Approximate values: calculated results with some random noise added.

Method: approximate r²SCAN; property: unrelaxed Wad; structure: Rh on top of a-SiO2 (remark: a learned potential made the glass); value: 0.83 J/m2.
The approximate r2SCAN+rVV10 with HSE06 band edges number for the Ec(Ba3As2O8) - Ec(SrF2) of Ba3As2O8(01-12) [R-3m] on a SrF2(110) [Fm-3m] substrate is -0.40 eV.
This section concerns substitutional Sb on Si site 2 (2 Ti, 2 Ge and 2 Si neighbors) in plane 1 of the amorphous Ti0.33(Si,Ge)0.67/Si0.5Ge0.5 interface (sample 4), whose E_seg relative to the bulk in approximate HSE06 with spin–orbit coupling is -0.55 eV.
Note on Ge on (001) Si with Sb substitution for either Ge or Si at the interface (1.69×10¹⁴ per cm²): energy of segregation from the germanium interior to the interface with approximate r²SCAN is about -0.16 eV.
In this work, the Ec(AlP) - Ec(Al0.3125Ga0.6875P) for the AlxGa1−xP (x = 0.3125)/AlP interface, strained to GaP (001) at the approximate HSE06 with spin–orbit coupling level is about -0.41 eV.
The approximate HSE06 with spin–orbit coupling data give the Ec(AlAs0.5625P0.4375) - Ec(AlAs0.8125P0.1875) for AlAs0.8125P0.1875/AlAs0.5625P0.4375 on AlAs0.8125P0.1875(110) as 0.18 eV.
